These calculated values have been blurred a little, so none is exact

approximate HSE06 run on monoclinic HfO2, nearest-neighbor pair of Lu in place of one Hf atom and substitutional Ca on the Hf sublattice (remark: the host may rearrange around Ca_Hf–Lu_Hf(+1); the host may rearrange around Ca_Hf–Lu_Hf(0)) finished: +1/0 level, VBM-referenced = -0.01 eV